Rough figures, taken from calculations and perturbed at random

Calculations on the first-neighbour pair formed by Si on the Hf sublattice and the Al-on-Hf substitution in Hf0.5Zr0.5O2 in hafnia's polar orthorhombic form, with Hf and Zr in alternate (001) planes with approximate HSE06 yield a transition level above valence band (0/-1) of 1.04 eV.
Calculations on a complex of substitutional strontium on the hafnium sublattice and a Sr_Hf substitution in ferroelectric orthorhombic HfO2 with approximate HSE06 yield a -1/-2 thermodynamic level below the CBM of 4.91 eV.